Machine-learning estimates, not calculations

## YF3 (space group Pnma), La interstitial carrying total charge +3, orthorhombic
ML-predicted HSE06 results
long-range migration barrier: 2.12 eV

## bixbyite Y2O3, carbon replacing an oxygen atom paired with interstitial nickel
ML-HSE06 results
binding energy of the pair in charge state +2: 1.33 eV

## cubic Sc2O3 (space group Ia-3), complex of an In_Sc substitution and substitutional Zn on the Sc sublattice
ML-HSE06 results
binding energy (positive if they attract) (In_Sc(+1) + Zn_Sc(+1) → In_Sc–Zn_Sc(+2)): 0.19 eV

## InGaZnO4 (space group P2/m), Si_Ga substitutional defect with La occupying one Zn site as its nearest neighbour, an ordered alloy
ML-predicted HSE06 results
binding energy when E_F lies at mid-gap: -0.13 eV

## monoclinic HfO2, 1NN complex of Fe at a site normally held by Hf with one Mn atom in an interstitial position
ML-predicted HSE06 results
energy gain upon Fe_Hf(-2) + Mn_i(0) → Fe_Hf–Mn_i(-2): 0.75 eV

## GaSb, mobile interstitial S, q = -2, zinc-blende
estimated r2SCAN results
migration barrier: 1.2 eV

## zinc-blende GaAs, Sn_Ga-Co_i complex
ML-estimated HSE06 results
binding energy, neutral complex from neutral partners: -0.15 eV

## litharge-type SnO, vacancy-assisted S on O sites (with V_O) in the 0 charge state
ML-estimated r2SCAN results
kinetic barrier to long-range diffusion: 1.96 eV

## hexagonal La2O3 (space group P-3m1), interstitial O beside a Mg_La substitution
ML-predicted HSE06 results
binding energy of the +1 complex: 0.91 eV

## anatase TiO2, Ca on Ti's site next to W on Ti's site
ML-predicted HSE06 results
remark: shallow levels aren't counted
thermodynamic charge transition level (+2/0) from the valence band: 1.03 eV

## wurtzite AlN, As on N's site next to Ba on Al's site
estimated HSE06 results
stabilization energy of the pair in As_N(+1) + Ba_Al(+1) → As_N–Ba_Al(+2): 1.94 eV

## α-Al2O3, Li on Al's site next to Sn on Al's site
surrogate HSE06 results
binding energy (positive if they attract) (between neutral defects): 5.56 eV

## beta-Ga2O3 (space group C2/m), silicon on the oxygen site beside an iron atom occupying a gallium site
ML-estimated HSE06 results
energy released by the reaction Fe_Ga(0) + Si_O(+4) → Fe_Ga–Si_O(+4): 0.3 eV

## monoclinic ZrO2, Ca at a site normally held by Zr in the first coordination shell of one Ba atom in place of a host Zr atom
ML-predicted HSE06 results
binding energy with the Fermi level at the host's own trapped hole's level: 1.28 eV

## HfZrO4 (space group Pc), nearest-neighbor pair of a Si_Hf substitution and Ga at a Zr site, an ordered alloy
ML-estimated HSE06 results
fixed-charge binding energy for Ga_Zr(-1) + Si_Hf(0) → Ga_Zr–Si_Hf(-1): 0.5 eV

## 2H-MoS2, copper atom at an interstitial site beside a niobium atom occupying a molybdenum site
estimated HSE06 results
charge-neutral pair binding energy: 1.69 eV

## CuAu-I ordered InGaAs2 (space group P-4m2), Ca on Ga's site next to Na on Ga's site, an ordered alloy
estimated HSE06 results
remark: shallow levels aren't counted
-1/-2 charge-state transition energy above the VBM: 0.42 eV

## 4H-silicon carbide (space group P63mc), vanadium at the Si position adjacent to an interstitial Na atom
surrogate HSE06 results
binding energy (positive if they attract) (vanadium_Si(-1) + Na_i(+1) → vanadium_Si–Na_i(0)): 0.92 eV

## quartz-type GeO2, nearest-neighbour configuration of one Be atom in place of a host Ge atom and P on the O sublattice
surrogate HSE06 results
binding energy (attraction positive) for Be_Ge(0) + P_O(+3) → Be_Ge–P_O(+3): 6.16 eV

## α-quartz SiO2, nitrogen substituting for oxygen next to a Na_Si substitution
surrogate HSE06 results
binding energy of the pair in charge state -1: 2.8 eV

## rhombohedral LaAlO3 (space group R-3c), strontium in place of one lanthanum atom beside a C_Al substitution
ML-predicted HSE06 results
remark: shallow levels aren't counted
(+2/+1) level measured from the valence band maximum: 0.44 eV

## fluorite-type CaF₂ (space group Fm3̄m), vanadium hopping between interstitial positions, q = +2
ML-r2SCAN results
migration barrier: 2.34 eV

## Cu2O (space group Pn-3m), Au in interstitial configuration in the +1 charge state, cuprite
ML-predicted r2SCAN results
migration barrier: 0.5 eV

## 2H-WS2, nearest-neighbor pair of Ta replacing a W atom and substitutional Hf on the W sublattice
ML-predicted HSE06 results
remark: shallow levels aren't counted
transition level for -2/-3 relative to the VBM: 1.11 eV